Machine-learning estimates for materials that may not exist (not simulated directly).

LiGaAg2F12 (R-3) by ML-r2SCAN -> magnetic moment per atom 0.00 Bohr magnetons per atom